Rough figures, taken from calculations and perturbed at random.

Based on approximate HSE06, the E_bind (isolated defects minus complex) for neutral defects for the Hᵢ–N_B pair in hexagonal boron nitride is estimated at about 2.75 eV.
If approximate HSE06 is used for La on Zr's site in HfZrO4 (Pc, an ordered alloy) (remark: the host may rearrange around La_Zr(+1)), the resulting (1+/0) level relative to the valence band maximum is about 0.73 eV.
Using approximate PBE0, we find that the metastable (3+/2+) level relative to the valence band maximum for the Fᵢ–N_O pair in monoclinic zirconia (P2₁/c, No. 14) (remark: N_O–F_i(+3) can rearrange into a lower defect; the host may rearrange around N_O–F_i(+3); N_O–F_i can rearrange into a lower defect) is 2.27 eV.
Using approximate r²SCAN+rVV10 with HSE06 band edges, we find that the valence band step from the substrate to the film for hexagonal CdS(101̄0) on top of cubic PbSe(100) is about -1.55 eV.
The predicted (1+/0) level relative to the valence band maximum for the Y_Hf–Sr_Hf pair in hafnium oxide (Pca2₁, No. 29) (remark: the host may rearrange around Sr_Hf–Y_Hf(+1)), using approximate PBE0, is about 0.7 eV.
Approximate HSE06+SOC valence band step from the second layer to the first layer for In0.375Ga0.625As0.875P0.125/GaAs on GaAs(110): 0.16 eV.
Our approximate HSE06 estimate of the E_bind (isolated defects minus complex) for neutral defects for O on F's site next to Y on Ca's site in CaF2 (Fm-3m) is 6.04 eV.
Going by approximate HSE06+SOC, the conduction band step from the first layer to the second layer for the interface of Ga₀.₂₅Al₀.₇₅Sb with AlSb₀.₇₅As₀.₂₅ on GaSb(001) should be -0.1 eV.
For the E_bind (isolated defects minus complex) for neutral defects of the Na_Cd–Na_Cd pair in sphalerite-type cadmium telluride (remark: a lower state of Na_Cd–Na_Cd(0) may be missing), approximate HSE06 yields about 1.33 eV.
Question: For the N_O–Al_Hf pair in monoclinic hafnium oxide (P2₁/c, No. 14) (remark: Al_Hf–N_O(+4) has rearranged away from the named sites), what is the E_bind (isolated defects minus complex) for (Al_Hf-N_O)[4+] from Al_Hf[0] + N_O[4+] in approximate r2SCAN? Answer: 2.69 eV.
For the Si_Ga–Si_As pair in zinc-blende gallium arsenide (F4̄3m, No. 216), we find the approximate HSE06 E_bind (isolated defects minus complex) for neutral defects to be 2.39 eV.
Q: What is the approximate r²SCAN+rVV10 with HSE06 band edges valence band step from the substrate to the film for cubic LaAlO₃(110) on top of cubic Cs₂PbCl₆(110)? A: 1.29 eV.
Here the valence band step from the second layer to the first layer for the interface of Si₀.₈₁₂₅Ge₀.₁₅₆₂₅Sn₀.₀₃₁₂₅ with Ge₀.₅Si₀.₅ on Si₀.₅Ge₀.₅(001) is given by approximate HSE06+SOC as about -0.13 eV.
Approximate r2SCAN lowest calculated energy vs. the NN pair (charge 0, separation 3.85 Å) for Mg on Al's site next to Ti on Al's site in α-Al2O3 (R-3c): 0.1 eV.
